Approximate values from a learned model for materials that may not exist (not calculations).

Calculations on the (10-17) surface of Hf6ScFe6Si6C (R3m) with ML-DFT (r2SCAN) yield a surface energy γ of 2.2 J m⁻². With ML-DFT (r2SCAN), we obtain for tetragonal Ac$_{24}$W$_{3}$SeO$_{48}$ (001) (P4/n, No. 85) a surface energy γ of 0.9 J m⁻². Calculations on trigonal Ti$_{2}$ZrN$_{3}$ (10$\bar{1}$0) (P$\bar{3}$m1, No. 164) with ML-DFT (r2SCAN) yield a surface energy γ of 2.4 J m⁻². Calculations on rhombohedral NdAlVTe$_{5}$N$_{2}$ (01$\bar{1}$2) (R$\bar{3}$m, No. 166) with ML-r²SCAN+rVV10 yield a surface energy γ of 0.3 J m⁻².